Estimated by a model fitted to DFT

Formula	Symmetry	Case	Functional	Remark	Result
alpha-quartz silica	-	Ba substitutional on Si paired with a vacancy on the Si sublattice (BaSi–VSi)	ML-estimated HSE06	shallow levels aren't counted	trap level Et − Ev (-4/-6) 6.55 eV
o-hafnia	No. 29	vacancy on the Hf sublattice paired with a Co interstitial defect (V_{Hf}–Co_{i})	ML-HSE06	shallow levels aren't counted	trap level Et − Ev (-4/-5) 5.81 eV
corundum (aluminum oxide)	-	La substitutional on Al paired with a Se substitutional on O (LaAl–SeO)	estimated HSE06	shallow levels aren't counted	trap level Et − Ev (+2/+1) 1.78 eV
zinc oxide (ZnO)	-	C substitutional on O paired with a Fe substitutional on Zn (CO–FeZn)	estimated HSE06	shallow levels aren't counted	trap level Et − Ev (+1/0) 1.41 eV
4H-silicon carbide	-	Fe substitutional on Si paired with a vacancy on the Si sublattice (FeSi–VSi)	estimated HSE06	shallow levels aren't counted	trap level Et − Ev (-1/-2) 1.86 eV
A-lanthana	-	Mo substitutional on La paired with a Re substitutional on La (MoLa–ReLa)	surrogate HSE06	shallow levels aren't counted	trap level Et − Ev (0/-1) 4.15 eV
wurtzite AlN	P63mc	Hf on Al's site next to interstitial vanadium (V, which isn't a vacancy)	ML-predicted HSE06	shallow levels aren't counted	trap level Et − Ev (+3/+2) 1.95 eV
monoclinic HZO (HfZrO4)	No. 7	K substitutional on Zr paired with a S substitutional on O (KZr–SO), ordered mixed crystal	ML-estimated HSE06	shallow levels aren't counted	trap level Et − Ev (+1/-1) 2.37 eV